Estimates, from a fitted model

# ML-estimated band gap [eV]; ML-estimated volume per atom V₀ [Å³]; ML-estimated heat conductivity [W/(m K)]; ML-estimated Debye characteristic temperature [K]
BaSe2.9SbCuS0.1, 1.4 27.2 0.55 190
Ba₂CuBr₇, 1.7 31.4 0.57 150
Cd3P0.69As1.31, 0.19 24.5 1.60 190
La₂BiAgS₅, 1.5 23.7 0.70 250
cubic CoNb₂Pb₃O₉ (#221), 2.2 13.25 1.48 340
CdZn₂Sb₂, 0.22 24.5 2.11 190
AgDyS₂, 2.5 22.5 1.02 220
Na₂LiGa₃Se₆, 2.8 24.4 1.49 210
Li₃TaO₂, 2.0 9.73 11.3 500
Rb₆TmIn₄Sb₇, 0.63 37.5 0.74 150
LaCo₀.₉₂Nb₀.₀₈O₃, 0.65 11.30 3.60 410
rhombohedral KBiS₁.₉₈Se₀.₀₂ (#166), 1.3 27.3 0.90 230
K₂Si₂Hg₃S₈, 2.9 25.1 0.60 180
Rb₂Ba₃Se₄, 3.2 37.2 1.10 170
Ba₀.₀₉Sr₀.₉₁TiO₃, 3.3 12.01 6.8 500
VAg₀.₉Cs₀.₁I₂O₈, 2.2 14.72 0.91 250
Zn₀.₆₃Mn₀.₃₇Ga₂Se₄, 2.4 24.3 2.11 240
CuGa0.06In0.94Te2, 1.0 29.4 3.73 200
HoSbO₄, 4.3 12.58 5.3 420
Ag₂Ga₂GeMnS₈, 2.6 21.9 0.86 250
LiGaGe3Se8, 2.4 25.6 0.97 210
GaSb₀.₄₄As₀.₅₆, 0.78 25.1 12.4 300
Nd2ZnCu2Se2O2, 2.2 16.99 2.00 270
Tl₂Sn(SiS₃)₂, 2.4 25.4 0.65 180
AgPS3F6, 3.0 16.93 0.88 180
GaO₀.₂Se₀.₈, 2.3 22.7 5.4 220
NbCu₃Se₀.₁₂S₃.₈₈, 2.6 20.4 3.70 290
Sb₂CdS₄, 1.8 24.4 0.99 190
FeTe₂CS₈, 1.8 23.9 1.54 200
monoclinic Na₃GaN₂ (#14), 1.7 14.50 4.44 430
NbOI₂.₄F₀.₆, 1.3 28.4 0.89 150
Cs2La2Sb2S9, 2.4 29.2 0.74 190